Estimates, from a fitted model

# ML-estimated bandgap [eV]; ML-estimated modulus of compression [GPa]; ML-estimated formation enthalpy [eV/atom]; ML-estimated Young's modulus [GPa]
RbNb$_{5}$O$_{13}$ | 3.4, 113, -2.8, 135
K$_{2}$TiAg$_{2}$S$_{4}$ | 2.3, 27.5, -1.1, 37.2
Hf$_{0.995}$Ru$_{0.005}$O$_{2}$ | 5.6, 197, -3.9, 276
Ag1.57Ba6Sn5.43S16 | 1.9, 38.5, -1.3, 49.7
K$_{6}$Tl$_{2}$Sb$_{2}$O$_{11}$ | 2.6, 68, -1.6, 84
WSe1.9S0.1 (P63/mmc) | 1.6, 52, -0.65, 91
cubic Cs$_{2}$Se (Fm-3m, cubic) | 3.1, 14.0, -1.3, 14.5
monoclinic RbLaGeS$_{4}$ (P2$_{1}$, monoclinic) | 3.4, 23.7, -1.5, 34.1